La6Co2C (No. 12) by ML-DFT-r2SCAN -> mean linear CTE at 300 K 9.3 ×10⁻⁶ K⁻¹
magnesium silicon phosphide (No. 122) by ML-DFT-r2SCAN -> mean linear CTE at 300 K 4.1 ×10⁻⁶ K⁻¹
CaCuN (No. 123) by ML-r2SCAN, quasi-harmonic to first order -> r2SCAN-calculated average linear thermal expansivity at T = 300 K 9.9 ×10⁻⁶ K⁻¹
Zn5As2S10 (C2) by ML-DFT-r2SCAN -> mean linear CTE at 300 K 10.1 ×10⁻⁶ K⁻¹
Cu5NbO12 (No. 198) by ML-r2SCAN, quasi-harmonic to first order -> r2SCAN-calculated average linear thermal expansivity at T = 300 K 9.1 ×10⁻⁶ K⁻¹
C9H9N3O4 (No. 2) by ML-r2SCAN, quasi-harmonic to first order -> r2SCAN-calculated average linear thermal expansivity at T = 300 K 22.2 ×10⁻⁶ K⁻¹
Zn3Al9S16 (No. 160) by ML-DFT-r2SCAN -> mean linear CTE at 300 K 9.4 ×10⁻⁶ K⁻¹
Zr2TiGeN6 (No. 123) by ML-r2SCAN+rVV10, quasi-harmonic to first order -> r2SCAN-calculated average linear thermal expansivity at T = 300 K 9.6 ×10⁻⁶ K⁻¹
Ba5PdN (C2/c) by ML-DFT-r2SCAN -> mean linear CTE at 300 K 17.2 ×10⁻⁶ K⁻¹
SrMn2 (Fd-3m) by ML-r2SCAN, quasi-harmonic to first order -> r2SCAN-calculated average linear thermal expansivity at T = 300 K 19.6 ×10⁻⁶ K⁻¹
Nb13In3 (No. 202) by ML-r2SCAN, quasi-harmonic to first order -> r2SCAN-calculated average linear thermal expansivity at T = 300 K 7.5 ×10⁻⁶ K⁻¹
LaZn3Ge (No. 107) by ML-r2SCAN, quasi-harmonic to first order -> r2SCAN-calculated average linear thermal expansivity at T = 300 K 15.5 ×10⁻⁶ K⁻¹
Pd2SnBi (No. 59) by ML-DFT-r2SCAN -> mean linear CTE at 300 K 13.6 ×10⁻⁶ K⁻¹
CaAg2In (No. 194) by ML-r2SCAN, quasi-harmonic to first order -> r2SCAN-calculated average linear thermal expansivity at T = 300 K 20.0 ×10⁻⁶ K⁻¹
MgRh2Ge (No. 62) by ML-r2SCAN, quasi-harmonic to first order -> r2SCAN-calculated average linear thermal expansivity at T = 300 K 11.5 ×10⁻⁶ K⁻¹
CoIr2RuO8 (No. 189) by ML-r2SCAN+U -> mean linear CTE at 300 K 5.3 ×10⁻⁶ K⁻¹
Y8ZrN6 (No. 148) by ML-DFT-r2SCAN -> mean linear CTE at 300 K 7.6 ×10⁻⁶ K⁻¹
RbBaInP2 (C2/m) by ML-r2SCAN+rVV10 -> mean linear CTE at 300 K 15.6 ×10⁻⁶ K⁻¹
YAuB4 (No. 55) by ML-r2SCAN, quasi-harmonic to first order -> r2SCAN-calculated average linear thermal expansivity at T = 300 K 8.7 ×10⁻⁶ K⁻¹
Y3Sb2ClO9 (No. 146) by ML-r2SCAN, quasi-harmonic to first order -> r2SCAN-calculated average linear thermal expansivity at T = 300 K 5.7 ×10⁻⁶ K⁻¹
Sc2ZrOs2Cd (No. 123) by ML-r2SCAN, quasi-harmonic to first order -> r2SCAN-calculated average linear thermal expansivity at T = 300 K 8.0 ×10⁻⁶ K⁻¹
ordered Mg0.75Hg0.25Se (No. 215) by ML-r2SCAN+rVV10 -> mean linear CTE at 300 K 4.6 ×10⁻⁶ K⁻¹
HfTa5B4 (C2/c) by ML-DFT-r2SCAN -> mean linear CTE at 300 K 5.2 ×10⁻⁶ K⁻¹
YHf4S8 (No. 166) by ML-r2SCAN, quasi-harmonic to first order -> r2SCAN-calculated average linear thermal expansivity at T = 300 K 10.1 ×10⁻⁶ K⁻¹